Estimates from a network trained on simulations:

[ML-DFT-r2SCAN] ScCa3Pt2 in Pmc21: states at the Fermi level = 0.657 per eV per atom
[ML-DFT-r2SCAN] BiMn6S4 in Cmcm: states at the Fermi level = 0.302 per eV per atom
[ML-DFT-r2SCAN] Cu5Pd6Zn in Cmmm: states at the Fermi level = 0.256 per eV per atom
[ML-DFT-r2SCAN] URu3Ge2 in P6/mmm: states at the Fermi level = 0.579 per eV per atom
[ML-DFT-r2SCAN] Ir3NiTi4 in I4/mmm: states at the Fermi level = 0.87 per eV per atom
[ML-r²SCAN+U] Eu2O6PuSr in C2/m: states at the Fermi level = 0.623 per eV per atom
[ML-DFT-r2SCAN] Ga3La3Si2 in Cmcm: states at the Fermi level = 0.543 per eV per atom
[ML-DFT-r2SCAN] AgB6N2Si3Sr6 in Cmmm: states at the Fermi level = 0.180 per eV per atom
[ML-DFT-r2SCAN] Sn4AsS3 in I4/mmm: states at the Fermi level = 0.321 per eV per atom
[ML-DFT-r2SCAN] Ga3In2Sn in C2/c: states at the Fermi level = 0.415 per eV per atom
[ML-DFT-r2SCAN] Mg6Ti2Fe3Cu9 in I-43m: states at the Fermi level = 0.547 per eV per atom
[ML-r²SCAN+U] NbO6V2 in Cmcm: states at the Fermi level = 0.171 per eV per atom
[ML-DFT-r2SCAN] Cr2HfPTe in Cmcm: states at the Fermi level = 0.384 per eV per atom
[ML-DFT-r2SCAN] AgMnNiTa in Pmmm: states at the Fermi level = 0.468 per eV per atom
[ML-DFT-r2SCAN] InNiSr4 in P21/m: states at the Fermi level = 0.704 per eV per atom
[ML-DFT-r2SCAN] Mo2Au3 in I4/mmm: states at the Fermi level = 0.614 per eV per atom
[ML-DFT-r2SCAN] CaV2W in P4/mmm: states at the Fermi level = 0.77 per eV per atom
[ML-DFT-r2SCAN] ordered MoIn4.5Al1.5 in P-3m1: states at the Fermi level = 0.340 per eV per atom
[ML-DFT-r2SCAN] La2Pt6Sn in C2/m: states at the Fermi level = 0.408 per eV per atom
[ML-DFT-r2SCAN] Ge2Hf6Pd in P-62m: states at the Fermi level = 0.687 per eV per atom
[ML-DFT-r2SCAN] In7La6Pd16 in Fm-3m: states at the Fermi level = 0.540 per eV per atom
[ML-DFT-r2SCAN] MgNb4Tc5 in P4/mmm: states at the Fermi level = 0.508 per eV per atom
[ML-DFT-r2SCAN] ordered Zr0.75Hf0.25Rh in P4/mmm: states at the Fermi level = 0.91 per eV per atom
[ML-DFT-r2SCAN] C2GaV3 in P63/mmc: states at the Fermi level = 0.561 per eV per atom